Surrogate-model predictions for known or invented materials.

Calculations on Er3Zn4CrSi5Mo2 in Ama2 with ML-r2SCAN yield a ħω_p of 1.77 eV. With ML-r2SCAN, we obtain for a tetragonal Ba₂CuN₂(110) slab in I4/mmm a work function Φ of 2.61 eV. With ML-r2SCAN+U, we obtain for monoclinic CaMn₄O₈ in P2₁ an estimated band gap of 1.20 eV. Calculations on the WB₂/CdZnTe₂(110) interface with ML-r2SCAN yield an interfacial energy of 1.83 J/m². With ML-r2SCAN, we obtain for tetragonal InNa₃Sb₄Sr₃ in P4̄c2 (evaluated at temperature T = 300 K) an isotopically pure lattice thermal conductivity of 1.05 W/mK. With ML-r2SCAN with hybrid band edges, we obtain for La₀.₉Zr₀.₁O₀.₉₄N₀.₄/4H-SiC (remark: a learned potential made the glass; this method failed a lab check) a conduction band offset (CBO, La₀.₉Zr₀.₁O₀.₉₄N₀.₄ minus 4H-SiC) of -0.33 eV. Calculations on La8Sb5Te in I-4 with ML-HSE06 yield an estimated band gap of 0.00 eV. Calculations on SrAgSbS3 in P213 with ML-r2SCAN yield a G of 8.2 GPa. Calculations on YInO3/La0.5Y0.5AlO3 on SrTiO3(001) with an ML model of a dielectric-dependent hybrid+SOC (remark: this method failed a lab check) yield a valence band offset of YInO₃ with respect to La₀.₅Y₀.₅AlO₃ of 0.37 eV. With ML-r2SCAN+rVV10 with HSE06 band edges, we obtain for MgTe₂(100) grown on WSe₂(0001) a valence band offset of MgTe₂ with respect to WSe₂ of -0.36 eV. With ML-r2SCAN+rVV10, we obtain for Fe(110) in contact with W₂C(111) (ζ-Fe2N structure) (remark: this method failed a lab check) a work of interfacial separation per unit area of 4.03 J/m². With ML-r2SCAN+rVV10, we obtain for amorphous WO₃/Al₂O₃/P₂O₅-doped HfO₂ (11 mol% WO₃, 6.6 mol% Al₂O₃ and 3.3 mol% P₂O₅) (remark: a learned potential made the glass) a Young modulus of 118 GPa. With ML-PBEsol+U, we obtain for tetragonal BaO₄V in I4₁/a (remark: without LO-TO splitting) an ω_max(Γ) of 934 1/cm. With ML-r2SCAN+rVV10, we obtain for orthorhombic KSb in P2₁2₁2₁ (evaluated at temperature T = 300 K) an isotopically pure lattice thermal conductivity of 0.57 W/mK. With ML-r2SCAN, we obtain for orthorhombic Al₃Ba₄Mn₄Zr in Immm a ħω_p of 1.74 eV. Calculations on tetragonal CN₅Ni₂Sc₂Sr₃ in P4̄m2 with ML-PBEsol yield a bulk modulus of 110 GPa. Calculations on Tl2SBr2Cl4 in I4/m with ML-HSEsol (remark: without LO-TO splitting) yield an ω_max(Γ) of 383 1/cm. Calculations on a trigonal As₈Mg₁₁Sn(101̄0) slab in P3̄m1 with ML-r2SCAN+rVV10 yield an ionization energy of 4.35 eV. With ML-RPBE, we obtain for a monoclinic Ba₂Mg₂Pd(101) slab in C2/c a DFT-RPBE OH adsorption energy of -1.99 eV. With ML-r2SCAN with HSE06's shift, we obtain for amorphous Hf90Nb10 oxynitride with 46% N (remark: a learned potential made the glass; this method failed a lab check) an estimated E_g (Tauc) of 3.09 eV. With ML-r2SCAN, we obtain for PtGa2 on AlGaAs2(001) an interfacial energy of 0.91 J/m². With ML-r2SCAN, we obtain for the Co–Rh antisite pair in tetragonal Ca₂CoRh₃Si₄ in P4̄m2 (charge: 0) a formation energy of a pair of neighbouring anti-site defects of -0.16 eV. With ML-r2SCAN, we obtain for tetragonal CuGa₃Pt₄Sr₂ in P4̄m2 a ħω_p of 4.29 eV. With ML-r2SCAN with HSE06 band edges, we obtain for interstitial Sr in orthorhombic Al₆O₁₁Sr₂ in Pnnm (at the allowed chemical potentials that minimize its formation energy) (remark: further charges may be stable) an E_form (E_F at midgap) of 0.48 eV.